Ba2V3FeO9 [P-421m] by ML-r2SCAN+U, with HSE06's ε∞ => εs 24.1
monoclinic silver manganese gallium telluride (AgMnGaTe3) [Cm, #8], evaluated at temperature T = 300 K by ML-r2SCAN+rVV10 => isotopically pure lattice thermal conductivity 1.89 W/(m K)
tetragonal GaAsO3 [I4/mmm, #139] by ML-r2SCANh => ε_inf 3.62
tetragonal intermetallic RbPb2Sn2 [I4/mmm, #139], (213) slab by ML-r2SCAN+rVV10 => WF 3.55 eV
CsV3O8 [P21/m], (011) surface, from the bulk band edges by ML-r²SCAN => E_vac − E_VBM 7.43 eV
amorphous Ta81As19 by ML-r2SCAN+rVV10 (remark: a learned potential made the glass) => elastic modulus (E) 156 GPa
GaAsP (P fraction 0.125)–InAlP (In fraction 0.0625) heterointerface grown on GaAs(001) by ML-HSE06 + spin-orbit coupling (remark: this method failed a lab check) => VBM of the first layer relative to the second layer 0.85 eV
amorphous Bi64Nb24Si12 oxide by ML-r2SCAN+rVV10 (remark: a learned potential made the glass) => elastic modulus (E) 54 GPa